A fitted model's guesses

compound & space group & system & method & heat of solution from its element [eV] \\
\hline
Cr & Im3̄m & dilute Zr impurity & ML-r²SCAN & 1.79 \\